Machine-learning estimates for possibly hypothetical materials.

Compound, Method, Remark, Energy of formation [eV per atom]
amorphous As43Ga7Si8Te42, ML-r2SCAN+D3, a learned potential made the glass, 0.03
amorphous Si81Ti19 oxide, ML-r2SCAN meta-GGA, a learned potential made the glass, -2.94